ML estimates (not calculations)

a-S₃₉Ge₃₁Ga₂₆As₄ | ML-r2SCAN+D3 (remark: a learned potential made the glass) | formation energy -0.3 eV atom⁻¹
Ba2Sm3Al7Co3Ge5 (Cmcm) | ML-DFT (r2SCAN) | rigidity modulus 52 GPa
Na3Li(N2O4)2 (P1), (11-1) surface | ML-DFT (r2SCAN) | surface energy 0.2 J/m²
SnZr₂O₆ (R3m) | ML-hybrid DFT (HSE06) | estimated band gap 4.8 eV
P6₃/mmc Dy(101̄1) on Fm3̄m MgSe(100) | ML-r2SCAN+rVV10 with HSE06 band edges (remark: this method failed a lab check; 4f levels left out) | electron injection barrier -0.1 eV
Li₃PoF (Pm3̄m), point defect Hᵢ | an ML model of the study of a defect (r2SCAN+rVV10, against HSE06's band edges) (remark: further charges may be stable) | defect formation energy E_f (EF at midgap, most favorable chemical potentials) 1.9 eV
NaFeCuAsTe (P3m1) | ML-DFT (r2SCAN) | rigidity modulus 19 GPa
Ti3AsN (Cmcm), neutral N vacancy, N-rich | ML-DFT (r2SCAN) | defect formation energy 4.1 eV
a-SnO₂-Al₂O₃-In₂O₃-Ga₂O₃ (molar ratio 55.1:23.2:16.7:5.1) | ML-r2SCAN+rVV10 (remark: a learned potential made the glass) | density 5.7 g cm⁻³
BiNiB₃O₇ (Aem2) | ML-r2SCAN+U | rigidity modulus 110 GPa
Ca2BeMg3P4 (P-3m1), (10-10) surface | an ML model of the study of adsorption in HSE06+D4 (starting from r2SCAN's structures) | adsorption energy E_ads of CO calculated using HSE06 with the D4 dispersion correction -0.6 eV
PdCu₃/AlGaN₂(0001) stack | ML-r2SCAN with HSE06 band edges (remark: this method failed a lab check) | electron injection barrier 2.0 eV